Surrogate-model predictions

film of Cr3Si(111) (Pm-3n) on KCl(110) (Fm-3m) by surrogate r2SCAN+rVV10 (remark: this method failed a lab check: work of separation) -> work of separation 0.7 J/m²
I-42m Cu2WS4(001) on Aem2 Bi2TeO5(100) by surrogate r2SCAN+rVV10 -> work of separation 0.3 J/m²
P4/mmm MnAl(201) on Pm-3m VRh3(110) by surrogate r2SCAN+rVV10 -> work of separation 4.8 J/m²
P42/m PdS(110) on R-3m NaScO2(10-14) by surrogate r2SCAN+rVV10 -> work of separation 0.5 J/m²
Pm-3m HoHg(111) on R-3m RbLaS2(10-14) by surrogate r2SCAN+rVV10 (remark: this method failed a lab check: work of separation) -> work of separation 1.1 J/m²
P-3m1 BaMg2As2(0001) on Pnma Sb2S3(100) by surrogate r2SCAN+rVV10 -> work of separation 0.4 J/m²
film of HfTe3(001) (P2_1/m) on Ca3WO6(001) (P2_1/c) by surrogate r2SCAN+rVV10 (remark: this method failed a lab check: work of separation) -> work of separation 0.5 J/m²
film of ZrN(100) (Fm-3m) on K2HgO2(001) (I4/mmm) by surrogate r2SCAN+rVV10 (remark: this method failed a lab check: work of separation) -> work of separation 1.3 J/m²
Im-3m Fe(100) on F-43m CdS(110) by surrogate r2SCAN+rVV10 (remark: this method failed a lab check: work of separation) -> work of separation 1.5 J/m²
RuAl(110) bonded to corundum-structured Al2O3(11−20) by surrogate r2SCAN+rVV10 (remark: this method failed a lab check: a work of adhesion's change between two substrates) -> work of separation 1.8 J/m²
Rh(001) bonded to W2C(101) by surrogate r2SCAN+rVV10 (remark: this method has passed no lab check, and failed one on pairs that react) -> work of separation 5.1 J/m²
Fd-3m TiW(110) [bcc (110)] on P213 RhSi(110) by surrogate r2SCAN+rVV10 -> work of separation 4.5 J/m²
Cu(111) on ZrO2(110) (polar orthorhombic hafnia structure) by surrogate r2SCAN+rVV10 (remark: this method failed a lab check: a work of adhesion's change between two substrates) -> work of separation 1.3 J/m²
I4/mcm Zr2Si(211) on P-62m TaN(10-11) by surrogate r2SCAN+rVV10 -> work of separation 3.9 J/m²
I4/mmm TiH2(112) on Fddd TiGe2(010) by surrogate r2SCAN+rVV10 -> work of separation 2 J/m²
Im-3m Mo(110) on Pm-3m YPd3(100) by surrogate r2SCAN+rVV10 -> work of separation 4 J/m²
film of Ti3SiC2(0001) (P6_3/mmc) on Ba3Nb2O8(0001) (R-3m) by surrogate r2SCAN+rVV10 (remark: this method failed a lab check: work of separation) -> work of separation 0.4 J/m²
film of MoSi2(001) (I4/mmm) on Nb2Se(001) (C2/m) by surrogate r2SCAN+rVV10 -> work of separation 1.8 J/m²
film of Be(0001) (P6_3/mmc) on PtTe(0001) (R-3m) by surrogate r2SCAN+rVV10 -> work of separation 0.7 J/m²
Pm-3m AuZn(100) on I4/mcm Cr5B3(112) by surrogate r2SCAN+rVV10 -> work of separation 3.6 J/m²
film of Nb3Se4(10-10) (P6_3/m) on ThNi2(0001) (P6/mmm) by surrogate r2SCAN+rVV10 -> work of separation 2.2 J/m²
R-3c Cr2O3(0001) on F-43m AlSb(111)B by surrogate r2SCAN+rVV10 -> work of separation 2.1 J/m²
film of BaNb4O6(001) (P4/mmm) on Sr2Nb2O7(010) (Cmc2_1) by surrogate r2SCAN+rVV10 (remark: this method failed a lab check: work of separation) -> work of separation 1.2 J/m²
film of SmSI(0001) (R-3m) on Rb2TeCl6(111) (Fm-3m) by surrogate r2SCAN+rVV10 -> work of separation 0.2 J/m²